These calculated values have been blurred a little, so none is exact

With approximate HSE06, we obtain for the Ga_In-N_O complex in bixbyite In2O3 (Ia-3) a binding energy of the -1 complex of -0.35 eV.

Calculations on the C_N-Hf_Si pair in β-Si3N4 with approximate HSE06 yield a binding energy with pair and constituents neutral of -0.34 eV.

With approximate HSE06, we obtain for a nearest-neighbor pair of a missing Ge atom and B replacing a Ge atom in zinc-blende SiGe (an ordered alloy) (remark: B_Ge–v_Ge(-2) can rearrange into a lower defect; v_Ge(-1) can rearrange into a lower defect) a complex binding energy, B_Ge(-1) + v_Ge(-1) → B_Ge–v_Ge(-2) of -0.61 eV.

Calculations on silicon substituting for aluminum beside substitutional calcium on the aluminum sublattice in alpha-Al2O3 (R-3c) with approximate HSE06 yield a 0/-2 thermodynamic level below the CBM of 1.17 eV.

With approximate HSE06, we obtain for O at a N site next to an extra, interstitial H atom in cubic BN a binding energy when E_F lies at mid-gap of 0.29 eV.

Calculations on migration of interstitial F in Cu (Fm-3m) (fcc) with approximate r2SCAN yield a diffusion barrier (in all three dimensions) of 0.54 eV.

Calculations on a complex of substitutional Hf on the Zr sublattice and a Ti atom occupying a Zr site in monoclinic ZrO2 with approximate HSE06 yield an energy gain upon Hf_Zr(0) + Ti_Zr(0) → Hf_Zr–Ti_Zr(0) of -0.22 eV.

Calculations on a boron atom occupying a gallium site beside a B_Ga substitution in zinc-blende GaAs with approximate HSE06 yield a binding energy (positive if they attract) (Fermi level at the conduction band's bottom) of 0.31 eV.

With approximate HSE06, we obtain for a complex of one P atom in place of a host N atom and the H_i defect at nearest-neighbour separation in wurtzite GaN a thermodynamic +1/-1 level above the valence band of 2.97 eV.

With approximate HSE06, we obtain for an O atom at an interstitial site beside Si substituting for Y in bixbyite Y2O3 a transition level below conduction band (+1/-1) of 3.41 eV.

With approximate HSE06, we obtain for the first-neighbour pair formed by Ca at a site normally held by Hf and one La atom in place of a host Hf atom in monoclinic HfO2 (remark: the host may rearrange around Ca_Hf–La_Hf(-1)) a transition level for -1/-3 relative to the VBM of 2.09 eV.

Calculations on C on Si's site next to Zr on Si's site in α-quartz SiO2 with approximate HSE06 yield a ε(0/-1) referenced to the valence band edge of 7.24 eV.

With approximate HSE06, we obtain for a vacant O site beside substitutional W on the Hf sublattice in Hf0.5Zr0.5O2 in hafnia's polar orthorhombic form, with Hf and Zr in alternate (001) planes a binding energy (positive if they attract) (W_Hf(0) + v_O(0) → W_Hf–v_O(0)) of 0.44 eV.

Calculations on diffusing Co interstitials in the 0 charge state in hexagonal La2O3 (unpaired electrons: 1) with approximate r2SCAN yield a long-range migration barrier (within the (0 0 1) plane) of 0.77 eV.

With approximate r2SCAN, we obtain for vacancy-assisted Be on Cd sites (with V_Cd) [-2] in zinc-blende CdTe (remark: The lowest form's or the saddle's largest moves, in the smaller cell and then in HSE06, add up to over 0.8 Å, so HSE06's value is less sure) a migration barrier (in all three dimensions) of 1.17 eV.

Calculations on H_int, q = +1 in ZnO (wurtzite) with approximate HSE06 yield a migration barrier (in all three dimensions) of 1.05 eV.

With approximate HSE06, we obtain for Be on B's site next to Si on As's site in c-BAs a transition level above valence band (-1/-2) of 1.45 eV.

Calculations on a vacancy on the selenium site beside aluminum in place of one zinc atom in zinc-blende ZnSe with approximate HSE06 yield a charge-conserving binding energy for Al_Zn(+1) + v_Se(+2) → Al_Zn–v_Se(+3) of -1.06 eV.

With approximate r2SCAN, we obtain for interstitial Fe atoms, q = +2 in SnO2 (P42/mnm) (rutile, unpaired electrons: 4) (remark: In r2SCAN, at the highest saddle, a mostly filled level lies 0.29 eV above the host's conduction edge, so with that method's gap the defect may not hold this charge there) a migration enthalpy (along [0 0 1]) of 0.41 eV.

Calculations on Be substituting for Al paired with a Li_Al substitution in w-AlN with approximate HSE06 yield a +1/0 level, VBM-referenced of 0.71 eV.

Calculations on W on the Nb site paired with a Nb vacancy in bcc Nb with approximate r2SCAN yield a migration barrier (in all three dimensions) of 1.28 eV.

With approximate HSE06, we obtain for Hf_i(+4) in GeO2 (rutile) (remark: In r2SCAN a form with the displaced host atom further from the guest, or the host further rearranged, lies up to 0.7 eV below the lowest compact form) a migration barrier (along [0 0 1]) of 1.46 eV.

With approximate HSE06, we obtain for the Te_As-H_i complex in zinc-blende AlAs a charge-neutral pair binding energy of 2.74 eV.

Calculations on the interstitial Mn atom, q = +2 in Ga2O3 (β-phase, unpaired electrons: 5) with approximate r2SCAN yield a migration barrier (along [0 1 0]) of 0.45 eV.

Calculations on a complex of the Be vacancy and an O vacancy in wurtzite BeO with approximate HSE06 (remark: v_Be–v_O(-4) is lower with its parts further apart; v_Be–v_O(-4) may not be converged) yield a (-2/-4) level measured from the valence band maximum of 9.31 eV.

With approximate HSE06, we obtain for the Si_In-V_Ga pair in CuAu-type InGaAs2 (an ordered alloy) (remark: Si_In–v_Ga can rearrange into a lower defect) a transition level above valence band (-1/-2) of 0.44 eV.

With approximate HSE06, we obtain for N on C's site next to interstitial H in 4H-SiC (P63mc) a pair binding energy for a Fermi level at the valence band's top of -0.39 eV.

Calculations on a complex of Au in place of one Si atom and a Na atom at an interstitial site in silicon with approximate HSE06 yield a pair binding energy at total charge +1 of 0.36 eV.

Calculations on a vacancy of Zn next to a vacancy of Zn in zinc-blende ZnS (F-43m) with approximate HSE06 (remark: v_Zn–v_Zn(0) can rearrange into a lower defect; v_Zn–v_Zn can rearrange into a lower defect) yield a complex binding energy, v_Zn(0) + v_Zn(0) → v_Zn–v_Zn(0) of 0.75 eV.

Calculations on a complex of a P_C substitution and Si at a C site in diamond (C) with approximate HSE06 (remark: the host may rearrange around P_C–Si_C(-3)) yield a E(-1/-3) − E_VBM of 4.92 eV.

With approximate HSE06, we obtain for a nearest-neighbor pair of substitutional nitrogen on the oxygen sublattice and a N_O substitution in crystalline InGaZnO4, with Ga and Zn ordered in rows (remark: N_O–N_O(+3) may not be converged; the host may rearrange around N_O(+3); N_O(+3) may not be converged) a binding energy (attraction positive) for N_O(0) + N_O(+3) → N_O–N_O(+3) of 3.11 eV.

With approximate r2SCAN, we obtain for substitutional Co on the Ag sublattice diffusing with a Ag vacancy in fcc Ag an activation energy for migration (in all three dimensions) of 0.85 eV.